- RhSb/aluminum antimonide (001) stack: ML-r²SCAN with HSE06 band edges (remark: this method failed a lab check) electron barrier 1.0 eV
- ZrB2 on β-Ga2O3(100): ML-r²SCAN with HSE06 band edges (remark: this method failed a lab check) electron barrier 0.2 eV
- ScPt/β-Ga₂O₃(100) stack: ML-r²SCAN with HSE06 band edges (remark: this method failed a lab check) electron barrier 0.1 eV
- Pd2B on AlGaAs2(110): ML-r²SCAN with HSE06 band edges (remark: this method failed a lab check) electron barrier 0.9 eV
- vanadium diboride/gallium nitride (000-1) stack: ML-r²SCAN with HSE06 band edges (remark: this method failed a lab check) electron barrier 0.6 eV
- Ta₃B₄/indium phosphide (100) stack: ML-r²SCAN with HSE06 band edges (remark: this method failed a lab check) electron barrier 0.4 eV
- Ag₃In/silicon(100) stack: ML-r²SCAN with HSE06 band edges (remark: this method failed a lab check) electron barrier 0.6 eV
- TaV₂/cadmium selenide (0001) stack: ML-r²SCAN with HSE06 band edges (remark: this method failed a lab check) electron barrier -0.4 eV
- VRh₃/AlGaAs₂(001) stack: ML-r²SCAN with HSE06 band edges (remark: this method failed a lab check) electron barrier 0.9 eV
- HfMo2 on Ge(110): ML-r²SCAN with HSE06 band edges (remark: this method failed a lab check) electron barrier 0.5 eV
- rhodium/zinc oxide (0001) stack: ML-r²SCAN with HSE06 band edges (remark: this method failed a lab check) electron barrier 0.9 eV
- YIn₃/cadmium sulfide (10-10) stack: ML-r²SCAN with HSE06 band edges (remark: this method failed a lab check) electron barrier -0.1 eV